Estimates, from a fitted model

For each compound: ML-estimated elastic stiffness c_11 [GPa]; ML-estimated formation enthalpy [eV/atom]; ML-estimated T_m [K]; ML-estimated volume per atom [Å³]
KAl₃BrCl₉, 19 -1.88 440 29
Ga₇W₃, 250 -0.04 1500 15.7
SiRh3, 350 -0.55 1700 13.3
Eu₂Ce, 22 -0.07 1000 44
Tl₃NaB₂O₈, 140 -1.59 1200 12.5
P6₃/mmc Hf₀.₂₉Zr₀.₇₁, 150 -0.06 2000 23
NaBi₃, 45 -0.20 590 31
Ca₀.₃Sr₀.₇O, 190 -3.14 2600 16.0